| Crystal | Space group | Functional | Hydrostatic d coefficient magnitude [pC/N] |
|---|---|---|---|
| Ca₈PdPt₇O₂₄ | Cc | ML-DFT (r2SCAN) | 1.22 |
| K2GaAlS4 | I-4 | ML-DFT (r2SCAN) | 0.00 |
| BeSnAsP | I212121 | ML-DFT (r2SCAN) | 0.09 |
| Ag2MgSnS4 | Pmn21 | ML-r²SCAN+rVV10 and r²SCAN | 0.60 |
| ZrSeO | P3m1 | ML-r²SCAN+rVV10 and r²SCAN | 2.38 |
| InMoO4 | I41md | ML-r²SCAN+U and HSE06 | 1.40 |
| Y₃InSe₆ | R3m | ML-r²SCAN+rVV10 and r²SCAN | 2.16 |
| ZnSiP2 | I-42d | ML-DFT (r2SCAN) | 0.00 |
| AgAl₅S₈ | P4̄2m | ML-r²SCAN+rVV10 and r²SCAN | 0.00 |
| Gd₂MgSnO₆ | R3 | ML-DFT (r2SCAN) | 8.03 |
| LiZrIO₆ | P312 | ML-DFT (r2SCAN) | 0.19 |
| YTa7Zn2Cu2O23 | C2 | ML-r²SCAN and HSE06 | 1.05 |